formula & space group & functional & remark & result \\
\hline
(110) FeCo$_{5}$Al$_{4}$ surface & P4/mmm & ML-r2SCAN & - & N adsorption energy (r2SCAN) -0.91 eV \\
CuSi$_{3}$O$_{8}$ & P$\bar{1}$ & ML-PBEsol+U & - & static dielectric constant ε$_{0}$ 5.48 \\
a-Ta-La-P-Al-O (cation ratio Ta:La:P:Al = 30:30:27:13) & - & ML-r2SCAN+rVV10 & a learned potential made the glass & energy of formation -3.18 eV/atom \\
Rh(111) in contact with V-terminated VB$_{2}$(0001) (aluminium diboride structure) & - & ML-r2SCAN+rVV10 & this method failed a lab check & interface separation energy 6.17 J/m² \\
BiScO$_{3}$/LaSc$_{x}$Y$_{1-x}$O$_{3}$ (x = 0.25) heterojunction, strained to BiScO$_{3}$ (001) & - & an ML model of a dielectric-dependent hybrid + SOC & this method failed a lab check & valence band step from LaSc$_{0.25}$Y$_{0.75}$O$_{3}$ to BiScO$_{3}$ 0.84 eV \\
Re(0001)/BaAl$_{2}$O$_{4}$(0001) stack & - & ML-r2SCAN+rVV10 with HSE06 band edges & this method failed a lab check & n-type Schottky barrier 1.66 eV \\
calcium metavanadate & Pbca & ML-r2SCAN & - & m$_{e}$* 8.6 mₑ \\
Cr$_{3}$Si/GaN(10$\bar{1}$0) Schottky contact & - & ML-r2SCAN with HSE06 band edges & this method failed a lab check & n-type Schottky barrier 0.90 eV \\